Values estimated by a neural network for known or invented materials

ML-r²SCAN gives Ti12O25 (Cm) an electronic permittivity by r2SCAN of 5.82.
ML-r²SCAN predicts that PaCa3Na2S6 (P-1) has an electronic permittivity of 4.66.
ML-r²SCAN gives TaYSrCaO6 (R3) an electronic permittivity by r2SCAN of 3.96.
ML-r2SCAN and HSE06 gives Nd7LuO12 (I212121) an electronic permittivity of 3.72.
ML-r²SCAN predicts that NaTi2As3O12 (R-3c) has an electronic permittivity of 3.69.
ML-r²SCAN predicts that HfAgRbSe2S (P2_1/m) has an electronic permittivity by r2SCAN of 6.54.
ML-HSE06 predicts that FeCuSiS4 (I-4) has an electronic permittivity of 6.93.
ML-r²SCAN predicts that Au3YF12 (R-3c) has an electronic permittivity of 2.62.
ML-HSE06 gives RbOH (Cmc21) an electronic permittivity of 2.39.
ML-HSE06 predicts that SnFeCaF6 (Imm2) has an electronic permittivity of 2.56.
ML-HSE06 gives Cr3Cd2YSe8 (R-3m) an electronic permittivity of 8.2.
ML-HSE06 gives La6BO6N3 (Cmcm) an electronic permittivity of 4.88.